ML-r2SCAN+rVV10 with HSE06 band edges gives Al$_3$Sc(111) on a BaO-terminated BaTiO$_3$(001) substrate an electron barrier of 0.27 eV. ML-r2SCAN+rVV10 with HSE06 band edges gives Rh(111) on La2O3(0001) (A-type sesquioxide structure) an electron barrier of 2.63 eV. ML-r2SCAN+rVV10 with HSE06 band edges predicts that Hf(0001) on Pb-ended PbTiO3(100) (tetragonal perovskite structure) has an electron barrier of 0.53 eV. ML-r2SCAN+rVV10 with HSE06 band edges gives Sn(100) on a 4H-type SiC(10$\bar{1}$0) substrate an electron barrier of 1.60 eV. ML-r2SCAN+rVV10 with HSE06 band edges gives TiN(001) on BaO(110) (rock salt structure) an electron barrier of -0.05 eV. ML-r2SCAN+rVV10 with HSE06 band edges predicts that Tl(0001) on BeAl2O4(101) (olivine structure) has an electron barrier of 4.35 eV. ML-r2SCAN+rVV10 with HSE06 band edges gives Tl(0001) on a Li$_2$O(110) substrate an electron barrier of 3.53 eV. ML-r2SCAN+rVV10 with HSE06 band edges predicts that Bi(0001) on a corundum-type In$_2$O$_3$(01$\bar{1}$2) substrate has an electron barrier of 0.05 eV. ML-r2SCAN+rVV10 with HSE06 band edges predicts that Pd(111) on YOF(0001) (rhombohedral oxyfluoride structure) has an electron barrier of 3.85 eV. ML-r2SCAN+rVV10 with HSE06 band edges gives Pd(001) on LaInO3(001) (orthorhombic perovskite structure) an electron barrier of 2.07 eV. ML-r2SCAN+rVV10 with HSE06 band edges predicts that Au(111) on CaSnO3(001) (orthorhombic perovskite structure) has an electron barrier of 1.32 eV. ML-r2SCAN+rVV10 with HSE06 band edges predicts that Sr(001) on an Al-terminated LiAlO$_2$(101) substrate has an electron barrier of 1.76 eV. ML-r2SCAN+rVV10 with HSE06 band edges gives Y(0001) on AlPO4(10−12) (berlinite structure) an electron barrier of 2.18 eV. ML-r2SCAN+rVV10 with HSE06 band edges gives Co(0001) on a MgWO$_4$($\bar{1}$11) substrate an electron barrier of 0.96 eV. ML-r2SCAN+rVV10 with HSE06 band edges predicts that Nb(110) on BN(0001) (layered boron nitride structure) has an electron barrier of 2.60 eV. ML-r2SCAN+rVV10 with HSE06 band edges predicts that TiN(001) on a B$_2$O$_3$(01$\bar{1}$1) substrate has an electron barrier of 1.88 eV. ML-r2SCAN+rVV10 with HSE06 band edges predicts that Ni(001) on a Ta$_2$O$_5$(110) substrate has an electron barrier of 1.72 eV. ML-r2SCAN+rVV10 with HSE06 band edges predicts that Bi(0001) on a Hf-terminated SrHfO$_3$(010) substrate has an electron barrier of 3.12 eV. ML-r2SCAN+rVV10 with HSE06 band edges predicts that Hf(0001) on TiO2-ended BaTiO3(001) (cubic perovskite structure) has an electron barrier of -0.09 eV. ML-r2SCAN+rVV10 with HSE06 band edges gives Cu(001) on a SrF$_2$(110) substrate an electron barrier of 3.85 eV. ML-r2SCAN+rVV10 with HSE06 band edges gives Al3Sc(111) on LiCl(001) (rock salt structure) an electron barrier of 3.82 eV. ML-r2SCAN+rVV10 with HSE06 band edges predicts that Cr(110) on B2O3(01−11) (trigonal boria structure) has an electron barrier of 3.23 eV. ML-r2SCAN+rVV10 with HSE06 band edges gives Rh(001) on KCl(001) (rock salt structure) an electron barrier of 2.60 eV. ML-r2SCAN+rVV10 with HSE06 band edges predicts that Cu(111) on a Li$_2$SiO$_3$(100) substrate has an electron barrier of 3.61 eV.